Q: What does ML-DFT-r2SCAN give for Cu$_{7}$Rb$_{2}$KO$_{5}$ (space group #68)?
A: The estimated band-gap energy is 1.51 eV.

Q: What does ML-DFT-r2SCAN give for Ag$_{4}$Rh$_{2}$Ca (space group #139)?
A: The estimated band-gap energy is 0.00 eV.

Q: What does ML-DFT-r2SCAN give for Pd$_{12}$Zn$_{2}$ZrHf (space group #225)?
A: The estimated band-gap energy is 0.00 eV.

Task: estimate the ML-DFT-r2SCAN result for Hg$_{4}$La$_{3}$Ca$_{2}$ (space group #227).
Answer: estimated band-gap energy 0.00 eV

Q: What does ML-r2SCAN+U give for Ag2Cu9AuO6 (space group P-3m1)?
A: The estimated band-gap energy is 0.82 eV.

Q: What does ML-DFT-r2SCAN give for PtMgGe$_{3}$ (space group #123)?
A: The estimated band-gap energy is 0.00 eV.

Q: What does ML-r2SCAN+rVV10 give for Na$_{2}$Rb$_{2}$Cs$_{3}$H$_{2}$Br$_{5}$ (space group #11)?
A: The estimated band-gap energy is 3.92 eV.

Q: What does ML-r2SCAN+rVV10 give for Nb$_{3}$Y$_{3}$La$_{9}$P$_{16}$ (space group #1)?
A: The estimated band-gap energy is 0.00 eV.